Output of a DFT surrogate for real and hypothetical materials (not simulated directly)

Task: estimate the ML-r2SCAN+D4 result for trigonal Sc2NbO6 (10-12) in P-31m.
Answer: work function 6.71 eV

Task: estimate the ML-DFT (r2SCAN) result for hexagonal Ag3Sn2Sb (21-30) in P63/mmc.
Answer: work function 4.31 eV

Task: estimate the ML-DFT (r2SCAN) result for trigonal Nb3V9Au6C8 (0001) in P31m.
Answer: work function 4.47 eV

Q: What does ML-DFT (r2SCAN) give for tetragonal Ge2ZnGa3 (116) in I4/mmm?
A: The work function is 4.43 eV.

Task: estimate the ML-DFT (r2SCAN) result for tetragonal SrPd2Si2 (102) in I4/mmm.
Answer: work function 3.29 eV

Task: estimate the ML-DFT (r2SCAN) result for trigonal Ga5Sn (0001) in P-3m1.
Answer: work function 4.22 eV

Q: What does ML-DFT (r2SCAN) give for tetragonal ordered Sc2Si0.5Ge0.5 (101) in P4/mcc?
A: The work function is 3.23 eV.

Task: estimate the ML-r2SCAN+rVV10 result for orthorhombic Mn2TiSe3 (010) in Pnn2.
Answer: work function 4.70 eV

Task: estimate the ML-r2SCAN+rVV10 result for monoclinic CaCr3N4 (101) in C2/m.
Answer: work function 3.41 eV

Q: What does ML-DFT (PBEsol) give for cubic H4PdAu (210) in F-43m?
A: The work function is 4.97 eV.

Task: estimate the ML-DFT (r2SCAN) result for orthorhombic Lu3ScSe2 (150) in Immm.
Answer: work function 3.05 eV

Task: estimate the ML-DFT (r2SCAN) result for the (001) surface of Sr3Al4 in Immm.
Answer: work function 2.31 eV